Surrogate-model predictions

Q: What does ML-predicted r²SCAN+rVV10 give for a film of monoclinic BaBiO3 (10-1) on cubic ZnGa2O4 (110)?
A: The work of separation W_sep is 1.67 J m⁻².

Q: What does ML-predicted r²SCAN+rVV10 give for a film of Pu2C3-type Y2C3 (100) on hexagonal PtSn (10-10)?
A: The work of separation W_sep is 1.82 J m⁻².

Task: estimate the ML-predicted r²SCAN+rVV10 result for a film of tetragonal AgLaOS (001) on cubic RbF (100).
Answer: work of separation W_sep 0.78 J m⁻²

Task: estimate the ML-predicted r²SCAN+rVV10 result for a film of NaCl-type HoS (100) on orthorhombic CsO (011) (remark: this method failed a lab check: work of separation).
Answer: work of separation W_sep 0.46 J m⁻²

Task: estimate the ML-predicted r²SCAN+rVV10 result for a film of monoclinic CuAl (11-2) on monoclinic NbSe3 (001).
Answer: work of separation W_sep 1.14 J m⁻²

Task: estimate the ML-predicted r²SCAN+rVV10 result for a film of fcc Pt (100) on trigonal Nd2O2S (0001) (remark: this method failed a lab check: work of separation).
Answer: work of separation W_sep 1.72 J m⁻²

Q: What does ML-predicted r²SCAN+rVV10 give for a film of orthorhombic SrNbO3 (010) on orthorhombic YSi (111)?
A: The work of separation W_sep is 1.8 J m⁻².

Q: What does ML-predicted r²SCAN+rVV10 give for a film of orthorhombic YSi (001) on cubic ErSb (100)?
A: The work of separation W_sep is 1.22 J m⁻².

Task: estimate the ML-predicted r²SCAN+rVV10 result for Pnma Pt3Ge2(101) on R-3 CaMgC2O6(10-14) (remark: this method failed a lab check: work of separation).
Answer: work of separation W_sep 0.48 J m⁻²

Q: What does ML-predicted r²SCAN+rVV10 give for a film of cubic NbN (100) on orthorhombic Ca3VN3 (100) (remark: this method failed a lab check: work of separation)?
A: The work of separation W_sep is 1.17 J m⁻².

Q: What does ML-predicted r²SCAN+rVV10 give for a film of hexagonal Pd2Si (11-21) on tetragonal TaO2 (101)?
A: The work of separation W_sep is 2.04 J m⁻².

Task: estimate the ML-predicted r²SCAN+rVV10 result for a film of tetragonal SrWO4 (101) on rhombohedral AlF3 (01-12).
Answer: work of separation W_sep 0.37 J m⁻²

Q: What does ML-predicted r²SCAN+rVV10 give for I-42m V3S(110) on I41/amd MoB(001)?
A: The work of separation W_sep is 4.15 J m⁻².

Q: What does ML-predicted r²SCAN+rVV10 give for a film of cubic Cu3Au (110) on orthorhombic Sc2Se3 (001) (remark: this method failed a lab check: work of separation)?
A: The work of separation W_sep is 1.36 J m⁻².

Task: estimate the ML-predicted r²SCAN+rVV10 result for R3m GeTe(11-20) on F-43m LiZnN(110).
Answer: work of separation W_sep 0.91 J m⁻²

Q: What does ML-predicted r²SCAN+rVV10 give for a film of 413 MAX phase AlTi4N3 (0001) on 4H SiC (0001)B (remark: this method failed a lab check: work of separation)?
A: The work of separation W_sep is 6.14 J m⁻².